These calculated values have been blurred a little, so none is exact

Compound  Symmetry  Case  Functional  Remark  Result
HfZrO4  Pc  Al on Hf's site next to Ta on Hf's site, an ordered alloy  approximate HSE06  the host may rearrange around Al_Hf–Ta_Hf(+2)  transition level above valence band (+2/+1) 0.79 eV
HfO2  Pca21  nearest-neighbour pair of a single H interstitial and the V_O defect  approximate HSE06  the atom fills the vacancy  +3/+1 level, VBM-referenced 2.32 eV
β-Si3N4  -  Ge_Si-Ti_Si pair  approximate HSE06  -  0/-1 level, VBM-referenced 3.99 eV
α-GaN  -  nearest-neighbor pair of a Zn_Ga substitution and manganese substituting for gallium  approximate HSE06  -  0/-1 charge-state transition energy above the VBM 0.93 eV